Estimated by a model fitted to DFT

Task: estimate the ML-estimated HSE06 hybrid DFT result for the $\mathrm{Lu_{Hf}}$-$\mathrm{N_{O}}$ complex in monoclinic hafnia (P2$_{1}$/c).
Answer: complex binding energy (> 0 is attractive) for $\mathrm{Lu_{Hf}}$′ + $\mathrm{N_{O}}$′ → ($\mathrm{Lu_{Hf}}$–$\mathrm{N_{O}}$)′′ -0.42 eV

Task: estimate the estimated HSE06 hybrid DFT result for P on O's site next to interstitial Cu in alpha-Al2O3 (R-3c).
Answer: complex binding energy (> 0 is attractive) for $\mathrm{P_{O}}$′ + $\mathrm{Cu_{i}}^{•}$ → ($\mathrm{P_{O}}$–$\mathrm{Cu_{i}}$)$^{×}$ 1.39 eV

Q: What does ML-predicted HSE06 hybrid DFT give for the $\mathrm{Al_{Si}}$-$\mathrm{N_{C}}$ complex in 3C-silicon carbide?
A: The complex binding energy (> 0 is attractive) for $\mathrm{Al_{Si}}$′ + $\mathrm{N_{C}}^{•}$ → ($\mathrm{Al_{Si}}$–$\mathrm{N_{C}}$)$^{×}$ is 0.95 eV.